Surrogate-model predictions

A Ca dopant on a Si site complexed with a Cl interstitial in sinoite (disilicon dinitride oxide) was studied in ML-hybrid DFT (HSE06) (remark: shallow levels aren't counted), where its transition level above valence band (-1/-2) equals 4.04 eV.
A Ca dopant on a Ga site complexed with a Zn-on-In antisite defect in indium gallium zinc oxide (InGaZnO$_{4}$) in P2/m (ordered alloy phase) was studied in estimated hybrid DFT (HSE06) (remark: shallow levels aren't counted), where its transition level above valence band (0/-1) equals 0.7 eV.
Within ML-predicted hybrid DFT (HSE06), interstitial Co next to interstitial Mn in diamond cubic Si in Fd-3m (remark: shallow levels aren't counted) is found to have a transition level above valence band (+2/+1) of 0.56 eV.
A Fe dopant on a Ga site complexed with an O interstitial in zinc-blende gallium monophosphide was studied in ML-hybrid DFT (HSE06) (remark: shallow levels aren't counted), where its transition level above valence band (0/-1) equals 0.87 eV.
A Fe dopant on a Ga site complexed with a K interstitial in wurtzite gallium mononitride was studied in ML-predicted hybrid DFT (HSE06) (remark: shallow levels aren't counted), where its transition level above valence band (+1/0) equals 2.07 eV.
Within estimated hybrid DFT (HSE06), a Na dopant on a Ga site complexed with a Se dopant on an As site in zinc-blende gallium monoarsenide in F$\bar{4}$3m (remark: shallow levels aren't counted) is found to have a transition level above valence band (0/-1) of 0.07 eV.
Within ML-predicted hybrid DFT (HSE06), a C dopant on an In site complexed with a H interstitial in CuAu-I ordered In$_{0.5}$Ga$_{0.5}$As in P$\bar{4}$m2 (ordered alloy phase) (remark: shallow levels aren't counted) is found to have a transition level above valence band (+2/+1) of 0.34 eV.
A K dopant on a Hf site complexed with the O vacancy in monoclinic hafnium(IV) oxide in P2$_{1}$/c was studied in ML-hybrid DFT (HSE06) (remark: shallow levels aren't counted), where its transition level above valence band (-1/-2) equals 4.73 eV.
Within ML-hybrid DFT (HSE06), a P dopant on a Si site complexed with a Cu interstitial in alpha-quartz silicon(IV) oxide (remark: shallow levels aren't counted) is found to have a transition level above valence band (+2/0) of 3.85 eV.
Al on C's site next to interstitial O in 4H-SiC in P63mc was studied in ML-hybrid DFT (HSE06) (remark: shallow levels aren't counted), where its transition level above valence band (+2/+1) equals 0.46 eV.
Within estimated hybrid DFT (HSE06), a Ca dopant on an Al site complexed with a Fe dopant on an Al site in zinc-blende aluminium arsenide in F$\bar{4}$3m (remark: shallow levels aren't counted) is found to have a transition level above valence band (-1/-2) of 1.43 eV.
A La dopant on a Ti site complexed with a Ni interstitial in rutile titanium(IV) oxide in P4$_{2}$/mnm was studied in ML-hybrid DFT (HSE06) (remark: shallow levels aren't counted), where its transition level above valence band (+1/0) equals 1.83 eV.